| compound | space group | system | method | remark | result |
|---|---|---|---|---|---|
| amorphous 49.2HfO2·41.5TiO2·9.3Ta2O5 | - | - | ML-r2SCAN with HSE06's shift | a learned potential made the glass; this method failed a lab check | predicted Eg (Tauc) 4.28 eV |
| AgSbO3/Na0.5Ag0.5TaO3 on SrGeO3(001) | - | - | an ML model of a dielectric-dependent hybrid + spin-orbit coupling | this method failed a lab check | VBM of the first layer relative to the second layer 0.01 eV |
| Im-3m Ta(110) on P-4m2 AlGaP2(100) [zincblende (110)] | - | - | ML-r2SCAN+rVV10 with HSE06 band edges | this method failed a lab check | Schottky barrier height for electrons 0.73 eV |
| amorphous 54Al2O3·23La2O3·23Ta2O5 | - | - | ML-r2SCAN with HSE06's shift | a learned potential made the glass; this method failed a lab check | predicted Eg (Tauc) 5.26 eV |
| P63/mmc Ti2AlN(0001) on I4/mmm Ca4As2O(001) | - | - | ML-r2SCAN+rVV10 | this method failed a lab check | work of separation 1.56 J/m^2 |
| ZnCdCoAu9 | Fm-3m | - | ML-DFT (r2SCAN) | - | bare plasma frequency ωpl 5.61 eV |
| SrHfO3/Ba0.5Sr0.5Sn0.25Ti0.75O3 heterostructure, pseudomorphic on BiScO3(001) | - | - | an ML model of a dielectric-dependent hybrid + spin-orbit coupling | this method failed a lab check | VBM of the first layer relative to the second layer -0.60 eV |
| 6H-SiC(000-1)–HfC interface | - | - | ML-r2SCAN with HSE06 band edges | this method failed a lab check | Schottky barrier height for electrons 0.13 eV |
| amorphous 88.7Nb2O5·11.3GeO2 | - | - | ML-DFT (r2SCAN) | a learned potential made the glass | static relative permittivity εr 22.7 |
| a-Ge53Te29Se18 | - | - | ML-r2SCAN with HSE06's shift | a learned potential made the glass; this method failed a lab check | predicted Eg (Tauc) 0.44 eV |
| tetragonal ZnSc2GeAs4 | I-42m, tetragonal | - | ML-DFT (r2SCAN) | - | bulk modulus B 67 GPa |
| monoclinic KHf7TaC2N8 | Pm, monoclinic | - | ML-DFT (r2SCAN) | - | bulk modulus B 159 GPa |
| ZnCd4HgSe6 | R-3m | - | ML-r2SCAN+rVV10 | - | bulk modulus B 68 GPa |
| Cu2O | Pnma | at 300 K | ML-DFT (r2SCAN) | - | lattice thermal conductivity without isotope scattering 1.77 W/mK |
| tetragonal Ag2CaSiTe4(101) surface | I-42m, tetragonal | - | ML-r2SCAN+rVV10 | - | surface formation energy 0.37 J/m^2 |
| TlMnCr2O8 | C2/m | - | ML-r2SCAN+U | - | conduction-band effective mass 3.9 mₑ |